trigonal Cd$_{5}$Be$_{4}$Ba$_{2}$Rb$_{2}$As$_{8}$ (No. 164); ML-r2SCAN+rVV10; estimated least direct gap slope with log volume: -1.35 eV
tetragonal GaAsS4 (I-4, No. 82); ML-r2SCAN+rVV10 and r2SCAN; largest thickness coupling k2: 0.18 %